# Surrogate-model predictions for possibly hypothetical materials (not first-principles results)

Within ML-r2SCAN meta-GGA, Sc₂CoCu (space group Amm2) is found to have a plasma frequency ωp of 2.82 eV.
Within ML-r2SCAN meta-GGA, Hf₄CoPt (space group I422) is found to have a plasma frequency ωp of 2.39 eV.